Estimates, from a fitted model

Summary
Al1 C2 Dy2 Ti1
ML-estimated hardness H: 7.8 GPa
Summary
C5 Hf1 Nb1 Rh1 W1 Zr1
ML-estimated hardness H: 8 GPa
Summary
Cr1 Cu1 Fe1
ML-estimated hardness H: 2.5 GPa